Surrogate-model predictions

θ-Al2O3, nearest-neighbour pair of a single Cd atom replacing Al and the Ga-on-Al substitution / surrogate HSE06 / energy lowering upon pairing, Cd_Al(0) + Ga_Al(0) → Cd_Al–Ga_Al(0): 0.02 eV
4H-SiC, N_C-Pd_C pair / ML-HSE06 / binding energy (positive if they attract) (between neutral defects): 1.91 eV
monoclinic HfO2, single Ba atom replacing Hf next to a single La atom replacing Hf / surrogate HSE06 / binding energy evaluated at the conduction band's bottom: -0.08 eV